formula, symmetry, method, direct absorption at 589 nm [per μm]
TiSn2GeO8, P-1, ML-r2SCAN+U shifted to the HSE06 gap, 0.0
GaCoO3 (gallium cobalt oxide), C2/c, ML-r2SCAN+U shifted to the HSE06 gap, 0.0
BaAlSe2 (barium aluminum selenide), P2_1/m, ML-r2SCAN+rVV10 shifted to the HSE06 gap, 1.7
CsCd(NO2)3, R3, ML-r2SCAN shifted to the HSE06 gap, 0.0
Ga4Ge3Se12, P1, ML-r2SCAN shifted to the HSE06 gap, 0.1
C14H10N4O6, P21/c, ML-r2SCAN+rVV10 shifted to the HSE06 gap, 0.0
LiSnF5, P1, ML-r2SCAN+U shifted to the HSE06 gap, 0.0
BaAc2PdO5, P4/mbm, ML-r2SCAN shifted to the HSE06 gap, 0.0
Ni5(AsO4)4, P-1, ML-r2SCAN+U shifted to the HSE06 gap, 7.8
K2Rb3TaVCl12, P1, ML-r2SCAN+U shifted to the HSE06 gap, 0.0
CsCo2ScCl8 (cesium cobalt scandium chloride), C2/m, ML-r2SCAN+U+rVV10 shifted to the HSE06 gap, 0.0
Mg4P6N12O, I-43m, ML-r2SCAN shifted to the HSE06 gap, 0.0
CsAg2ICl2, P21/m, ML-r2SCAN+rVV10 shifted to the HSE06 gap, 0.0
Na3LuP2 (sodium lutetium phosphide), P-3m1, ML-r2SCAN shifted to the HSE06 gap, 2.2
α-NaFeO2-type KBiS2, -, ML-r2SCAN+rVV10 shifted to the HSE06 gap, 0.0
BaMg6Co2Si5N12, P4/ncc, ML-r2SCAN shifted to the HSE06 gap, 0.2